Q: What does ML-PBEsol+U give for SrCu2O3 in P41?
A: The static dielectric constant is 13.5.

Q: What does ML-r2SCAN+rVV10 give for Ta0.62Bi0.38O2.12 glass (remark: a learned potential made the glass)?
A: The E is 72 GPa.

Q: What does ML-r2SCAN with HSE06's shift give for Ca0.56Si0.44O1.44 glass (remark: a learned potential made the glass; this method failed a lab check)?
A: The estimated optical band gap (Tauc) is 6.07 eV.

Task: estimate the ML-r2SCAN+rVV10 result for Sb(0001) on BeAl2O4(100) (olivine structure) (remark: this method failed a lab check).
Answer: work of separation 0.54 J m-2

Q: What does ML-r2SCAN meta-GGA give for V_Ba× in B6Ba2MgO12 in R-3, rhombohedral (Ba-rich conditions)?
A: The E_form is 11.76 eV.

Q: What does ML-HSE06 hybrid DFT give for MgO3Ta(001) surface in P-1, triclinic (from the bulk band edges)?
A: The valence band maximum below the vacuum level is 3.75 eV.

Q: What does ML-r2SCAN+U give for AlF6Ga(0001) surface in R-3, rhombohedral (from the bulk band edges)?
A: The valence band maximum below the vacuum level is 11.69 eV.

Q: What does ML-r2SCAN+rVV10 with HSE06 band edges give for a Tl (0001) contact to ML MoSi2N4 (remark: this method failed a lab check)?
A: The Schottky barrier to the conduction band is 0.01 eV.